## orthorhombic CaZr5O11 [Cmcm]
ML-HSE06 results
predicted energy band gap: 5.38 eV